None of the values below was calculated or measured; each is a machine-learned estimate of what the named method would yield. Some random noise has been added.

The value we adopt for the surrogate r2SCAN+rVV10 work of separation (relaxed, with the impurity staying on whichever surface gives the lower energy) of Re(0001) on zircon-type YVO4(100) with 7.9 atoms/nm² of B between them (remark: this method failed a lab check: a work of adhesion's change between two substrates) is about 0.81 J/m2.
For the dopant segregation energy (positive if the dopant prefers the semiconductor interior to every interface site) of C at an interstitial site located at the SiGe3(001)/amorphous SiO2 boundary (remark: an idealized interface; a learned potential made the glass), surrogate r2SCAN yields -0.8 eV.
In the case of one N atom in place of a host O atom immediately neighbouring one Ti atom in place of a host La atom in La2O3 (P-3m1), the binding energy (cost of moving the two defects far apart, all species neutral) from surrogate HSE06 is about 3.8 eV.
The surrogate HSE06 functional places the neutral-pair binding energy for interstitial Ti as a nearest neighbour of substitutional Si on the O site in HfO2 (P21/c) at 2.4 eV.
Q: What is the surrogate HSE06 binding energy (drop in energy from two distant neutral defects to one neutral pair) for the nearest-neighbour pair of an empty Zr lattice site and W on the Zr sublattice in ZrSiO4? A: 4.08 eV.
The surrogate r2SCAN number for the energy of segregation (dopant at the optimal interface site minus dopant in the semiconductor) of the NbNi3 (relaxed from COD 1522733)/Si(111) heterointerface hosting a substitutional P atom (remark: an idealized interface) is -0.8 eV.
The entry for a vacancy whose nearest neighbours include four Sn in germanium after capturing the Nb interstitial records the surrogate HSE06 interstitial trapping energy (energy before capture minus energy after, neutral charge states throughout) as about 2.18 eV.
We consider a pair of adjacent defects in SiGe comprising one S atom in place of a host Ge atom and vanadium occupying one Si site, for which the surrogate HSE06 pair binding strength (energy by which the neutral pair lies below its separate neutral constituents) is about 1.6 eV.
